Estimates for ideal, clean interfaces

## F-43m AlAs(110) on P63mc CdBr2(0001)
ML-estimated r2SCAN+rVV10 results
work of separation (WoS): 0.2 J/m2

## tetragonal Ta2Se (001)/tetragonal W5Si3 (110)
ML-estimated r2SCAN+rVV10 results
work of separation (WoS): 1.2 J/m2

## C2221 Y3TaO7(010) on P2/c GdTaO4(001)
ML-estimated r2SCAN+rVV10 results
work of separation (WoS): 1.7 J/m2

## tetragonal Ta2Se (001)/hexagonal WN (0001)
ML-estimated r2SCAN+rVV10 results
work of separation (WoS): 1.5 J/m2

## Im-3m Mo(100) on I4/mcm CoSn2(101)
ML-estimated r2SCAN+rVV10 results
work of separation (WoS): 3.5 J/m2

## monoclinic TaAs2 (20-1)/trigonal La2O3 (0001)
ML-estimated r2SCAN+rVV10 results
remark: this method failed a lab check: work of separation
work of separation (WoS): 0.9 J/m2

## Fm-3m Rh(100) on I4/mcm Ta2Ni(110)
ML-estimated r2SCAN+rVV10 results
work of separation (WoS): 6.2 J/m2

## Fm-3m Cu(100) on P4/nmm LaOBr(001)
ML-estimated r2SCAN+rVV10 results
remark: this method failed a lab check: work of separation
work of separation (WoS): 0.4 J/m2

## ε-Cu15Si4 (110)/C15 MgCu2 (110)
ML-estimated r2SCAN+rVV10 results
work of separation (WoS): 3.3 J/m2

## cubic K2Se (111)/tetragonal Ag4SiO4 (110)
ML-estimated r2SCAN+rVV10 results
work of separation (WoS): 1 J/m2

## Fm-3m LaSe(100) on I4/m Ba2CaWO6(110)
ML-estimated r2SCAN+rVV10 results
remark: this method failed a lab check: work of separation
work of separation (WoS): 1.7 J/m2

## hexagonal V2AlC (0001)/cubic FeCo (110)
ML-estimated r2SCAN+rVV10 results
work of separation (WoS): 5.4 J/m2